Rough figures, taken from calculations and perturbed at random

approximate r²SCAN predicts that Sb migration by the interstitial mechanism in Si2N2O (Cmc21) (orthorhombic, charge -1) has a migration barrier along [0 0 1] of 0.97 eV.